Estimates, from a fitted model

ML-estimated Debye temperature [K]
Ga<sub>3</sub>Au intermetallic 215
YbP12Os4 472
Mn3.5P0.5 451
titanium zinc cobalt antimonide (TiZnCo<sub>2</sub>Sb<sub>2</sub>) 331
barium bismuth selenide (BaBi<sub>2</sub>Se<sub>4</sub>) 169
yttrium copper selenide (YCuSe<sub>2</sub>) 235
tantalum platinum nickel silicide (TaPt<sub>0.26</sub>Ni<sub>0.74</sub>Si) 375
BaIn<sub>5</sub> intermetallic 184
tin barium cobalt nitride (Sn<sub>0.97</sub>Ba<sub>0.03</sub>Co<sub>3</sub>N) 313
B4 Ru5 Sc2 454
Gd1 Hf1 Ru1 Ti1 Zr1 227
VCo<sub>2</sub> intermetallic 463
InFe3N 422
Fe2.17Yb0.75Ge1.02Te2 205
Mg3 O6 Si2 771
holmium lead copper oxide (HoPbCuO<sub>4</sub>) 312
GdPdSi 266
Ti<sub>2</sub>Zn intermetallic 409
ScRhCa 252
Ga4S3 308
CuRh2Se3.82Te0.18 194
LuV<sub>6</sub>Pb<sub>6</sub> intermetallic 277
strontium chromium phosphide (SrCr<sub>2</sub>P<sub>2</sub>) 345
As1 La1 Ru1 (F-43m) 239
Ta<sub>0.7</sub>Sc<sub>0.3</sub>Al<sub>3</sub> intermetallic 533
Nb1 S1 Sb1 337
praseodymium cobalt silicide (PrCoSi) 304
EuAu<sub>2</sub>B<sub>1.76</sub>P<sub>0.24</sub> (I4/mmm) 235
MgAlTb intermetallic 351
LaCrBi<sub>3</sub> intermetallic 146
lutetium zirconium oxide (Lu<sub>2</sub>Zr<sub>2</sub>O<sub>7</sub>) 500
KMn<sub>2</sub>Bi<sub>2</sub> intermetallic 145